Estimates, from a fitted model

ML-estimated fundamental gap [electron volts]
Na0.4Rb0.1GePb1.75S4 | 2.1
Pb0.4Ca0.3Ba0.285Sr0.015MoS4 | 1.7
Ge0.66Cr0.34S2 | 1.9
Cs2SnI2Br3.9Cl0.1 | 1.9
Ca3IrRh2O9 | 0.41
Cd0.94Zn0.06Te | 1.5
NbIn0.02Sn0.98Ir | 0.9
I6O19Zr2 [No. 62] | 4.2
Ag5As0.7In0.3S4 | 1.2
Sc0.6Cr1.4S3 | 0.9
As0.9Sb0.1P2S6 | 2.5
Se4Tl2Zn3 | 2.0
AsNa | 1.1
Cs0.8Rb0.2SrCl3 | 7.6
Ag2BeGeO4 [No. 82] | 2.5
Mg3Sb1.6Bi0.4 | 0.42
Na2Zn0.77Mg0.23SiS4 | 3.7
Ti0.36Zr0.64O2 | 3.7
As2H16MgO10 | 5.4
CdAl4As4S0.2Te0.8 | 2.0
CdNa2S6Si2 | 3.3
AuNaS2 | 1.6
Ba2H10Mg3 | 3.5
BiCl6NaRb2 [No. 225] | 3.2